Rough figures, taken from calculations and perturbed at random.

For substitutional Ga on Ge or Si sites at the Ge/Si(111) interface (1.95×10¹⁴ per cm²), the solute segregation energy ΔE_seg referenced to a bulk-like site in Si expected from approximate r2SCAN meta-GGA is about -0.55 eV.
As for Ga on Si's site next to Sc on Si's site in 4H-SiC (P63mc), the binding energy (energy released on pairing) for neutral defects with approximate HSE06 hybrid DFT comes out at 0.65 eV.
System: Sb_Ge at the a-Ti0.33(Si,Ge)0.67/Si0.5Ge0.5 interface (layer 1, site 3, neighbors: 1 Ti + 2 Ge + 1 Si, sample 2); functional: approximate HSE06 + SOC; segregation energy relative to the bulk: about -1.43 eV.
Approximate HSE06 + SOC | the Ge/SiGe (12.5% Ge) heterojunction grown on Si0.25Ge0.75(001) | conduction band offset (Si0.875Ge0.125 relative to Ge) | about -0.48 eV
The approximate r2SCAN meta-GGA prediction for the binding energy (energy released on pairing) for (Lu_{Hf}–F_{i})²⁻ formed from Lu_{Hf}⁻ + F_{i}⁻ of Lu on Hf's site next to interstitial F in monoclinic HfO2 (P21/c) (remark: Lu_Hf–F_i can rearrange into a lower defect; F_i can rearrange into a lower defect) is about 0.2 eV.
Density functional theory with approximate HSE06 hybrid DFT puts the trap depth E_c − E_t (2+/0) for a Zn-for-In substitution next to the P vacancy in zinc-blende indium phosphide (F-43m) at 0.69 eV.
Method: approximate HSE06 hybrid DFT; property: metastable trap level E_t − E_v (-/2-); structure: a Cl-for-O substitution next to a Ga-for-Zr substitution in monoclinic zirconia; value: 5.17 eV.
